Machine-learning estimates, not calculations

the Os(10-11) (P63/mmc)/Zr(10-11) (P63/mmc) interface was studied in surrogate r2SCAN+rVV10, where its work of separation equals 5.49 J/m².